* La10Te3P3N3 [I-4m2]: ML-r2SCAN+rVV10 interband ε2 (5 eV) 8.6
* Li5Cu4IrAl15 [I4mm]: ML-r2SCAN meta-GGA (remark: probably metallic, and in good metals electrons carry most of the heat) minimum lattice thermal conductivity 1.30 W/(m K)
* Cs2NbCo2F12 [No. 56]: ML-r2SCAN+U and HSE06 electronic polarisability 21.1 Å³ per formula unit
* La5RhIn2 [No. 55]: ML-r2SCAN+rVV10 bulk over shear modulus 2.80
* Li2PbSrCl6 [No. 146]: ML-r2SCAN + SOC valence spin splitting 10.90 meV
* Y2InSbO7 [No. 74], 300 K: ML-r2SCAN meta-GGA lattice thermal diffusivity 1.08 mm²/s
* Ti5NbPt4 [No. 123]: ML-r2SCAN meta-GGA unscreened plasma energy of free electrons 4.26 eV
* In3Fe3Si6RhAu2 [No. 119]: ML-r2SCAN meta-GGA reflectance (dip in reflectance) 48.9 %
* La2NiPt3Zn4 [No. 115]: ML-r2SCAN meta-GGA width of hyperbolic range 0.000 eV
* InAs0.1875P0.8125/In0.375Ga0.625As interface on a (001) In0.5Al0.5As substrate: ML-HSE06 + SOC estimated first layer's gap 1.17 eV
* NiPd6Au5 [No. 71]: ML-r2SCAN meta-GGA sunlight absorbed by an opaque piece 32.1 %
* C2H10F10N2Pu2 [No. 15], (110)-oriented surface: ML-r2SCAN+rVV10 filled surface states above valence top 0.373 eV
* GdZn7Ni12O31Cl [No. 8]: ML-r2SCAN+U lead of parallel spins over the best other order 0 meV per magnetic atom
* HfTi2CrCu2Al3 [No. 38]: ML-r2SCAN meta-GGA bulk over shear modulus 1.71
* Cu5Ge2Te7 [No. 5]: ML-r2SCAN+rVV10 states at Fermi level 0.284 per eV per atom
* NiCuGe2 [No. 26]: ML-r2SCAN meta-GGA net moment 0.000 μB per atom
* SrSi8Pb7F48 [No. 139]: ML-r2SCAN+U and HSE06 ionic permittivity 10.3
* Ti4BN2 [No. 63]: ML-r2SCAN meta-GGA transverse sound speed 5.50 km/s
* Y2TiO5 [No. 1]: ML-r2SCAN meta-GGA elastic constant (C44) 64.4 GPa
* La2CoPdO6 [No. 148]: ML-r2SCAN+U hole mass (in the ab plane) 1.68 m_e
* AgBiSCl2 [Cmcm]: ML-r2SCAN+rVV10 estimated band gap with spin-orbit coupling 0.89 eV
* Sn2Bi6Sb3Se9 [No. 2]: ML-r2SCAN meta-GGA colour CIELAB (L*) 81.1
* PtSi3Sn2 [P1]: ML-r2SCAN meta-GGA largest clamped film e31f 0.44 C/m²
* Ca2Mg6Al [No. 12]: ML-r2SCAN meta-GGA absorption of a small sphere in water (700 to 1350 nm) 2.98 μm²/μm³